Estimates, from a fitted model

Each compound, then its ML-estimated band gap energy [eV]
SnS1.7O0.3 = 2.1
InNaCs₂Br₆ = 3.5
Rb₀.₀₈Cs₀.₉₂MgCl₃ (space group P6₃/mmc) = 8.4
Tl₂Sr₃S₄ = 2.7
Na₃Mo₀.₈Cr₀.₂O₄F (space group Pnma) = 4.3
EuNaGe₁₀Sb₆O₃₁ = 3.7
Cs2VAgSe4 = 1.4
Tl₉Sm₀.₉₇Lu₀.₀₃Te₆ = 0.47
Cu₂Sb₀.₀₃In₀.₉₇AlS₄ = 2.2
Cr0.9Pr0.1TaS4 = 0.8
SbS0.96Se0.04I = 1.9
Si₀.₉₆Ge₀.₀₄ = 1.1
Bi₂CrBr₂O₁₁ = 2.7
Cu₀.₀₉Zn₂.₉₁NO₀.₃₉₆ = 1.5
RbP₂S = 2.0
Mg₀.₇₅Zn₂.₂₅B₂O₆ = 3.8
BaCr2Se4 = 1.1
K₆Ta₃.₄Nb₀.₆S₂₂ = 2.0
Sr0.98Eu0.02Al4O7 = 6.1
S₂TlY = 2.1
Hg₃AsSe₄Cl = 2.2
Cl₇Cs₂PdRb = 1.8
SeGeO₃ = 4.4
AlGa(GeTe2)2 = 0.9
As₃Ge₃Se = 1.1
B₀.₉₇N₀.₀₃ = 1.7
Ag2Sn(AsSe3)2 = 1.3
CoCr₁.₉₂Sc₀.₀₈O₄ = 2.8
Al₀.₇₁Ga₀.₂₉P = 2.4
CsTaSe2O7 = 4.5
Cs3Mn2Cl7 = 5.2
HgAgAsSe₃ = 1.4